RaIn₄Se₇ (P3₁) by ML-HSE06 => formation enthalpy -0.94 eV per atom
Cs₂NaPd₂ (C2/c), (111) slab by ML-RPBE => RPBE E_ad(COOH) -1.16 eV
KSn₂(PO₄)₃ (R3̄c), (101̄4) slab, from the bulk band edges by ML-r2SCAN => E_vac − E_VBM 7.64 eV
ordered Ba₀.₇₅Ca₂.₂₅BiBr₃ (Pmmm), (110) slab by ML-r2SCAN => surface energy 0.32 J/m^2